Values estimated by a neural network for known or invented materials (not calculations):

With ML-r2SCAN meta-GGA, we obtain for Ra2AuO3 (radium gold oxide) [Immm] an imaginary part of the interband dielectric function at 1.5 eV of 0.413.